Learned estimates of DFT results (not calculations)

At the ML-r²SCAN level, Sr₂CuO₂F₂ (P2₁) shows a volume dependence of the magnetic moment, ∂ln m/∂ln V of 0.13.
According to ML-r2SCAN+U, Y3Fe2O7 (Cc) has a volume dependence of the magnetic moment, ∂ln m/∂ln V of 0.11.
According to ML-r2SCAN+U, Mo₉O₂₂ (P2₁/m) has a volume dependence of the magnetic moment, ∂ln m/∂ln V of 0.28.
According to ML-r²SCAN, Hf₂V₃Al (R-3m) has a volume dependence of the magnetic moment, ∂ln m/∂ln V of 3.51.
At the ML-r²SCAN level, Hf₂₄Co₄CuPt₇ (C2/m) shows a volume dependence of the magnetic moment, ∂ln m/∂ln V of 5.57.
At the ML-r²SCAN level, Ca₂CuN₂ (I4/mmm) shows a volume dependence of the magnetic moment, ∂ln m/∂ln V of 0.35.
According to ML-r²SCAN, Ca₃CoO₆ (R-3) has a volume dependence of the magnetic moment, ∂ln m/∂ln V of 0.51.
According to ML-r²SCAN, Sc₂TaNb₂VFe₂ (I4/mmm) has a volume dependence of the magnetic moment, ∂ln m/∂ln V of 3.29.
According to ML-r2SCAN+U, Rb3Fe2F9 (P63/mmc) has a volume dependence of the magnetic moment, ∂ln m/∂ln V of -0.01.
According to ML-r²SCAN, Mg₂Ti₆NbMo₆ (P1) has a volume dependence of the magnetic moment, ∂ln m/∂ln V of 5.64.
At the ML-r2SCAN+U level, CuAl₂Zn₅ (C2/c) shows a volume dependence of the magnetic moment, ∂ln m/∂ln V of 1.50.
According to ML-r2SCAN+U, Co₆OCl₁₁ (Amm2) has a volume dependence of the magnetic moment, ∂ln m/∂ln V of 0.12.